# Estimates from a network trained on simulations for known or invented materials (not calculations)

Crystal, Space group, Theory, Remark, Result
BiSbS₃(10-1) surface, P2₁/m, an ML model of the study of adsorption in HSE06 (starting from r2SCAN's structures), -, H₂O adsorption energy (HSE06) -0.31 eV
intermetallic ZnGa₂Al₄, R-3m, ML-r²SCAN, -, bare plasma frequency ωpl 9.91 eV
ScVO₄ (100) (I4₁/amd) covered by CaB₂O₄ (101) (Pbcn), -, ML-r2SCAN+rVV10, this method failed a lab check, ideal work of separation 0.91 J/m^2
Ti₀.₅₈Al₀.₃₆Sc₀.₀₆O₁.₇₉ glass, -, ML-HSE, a learned potential made the glass, predicted E_gap (incl. tail states) 4.08 eV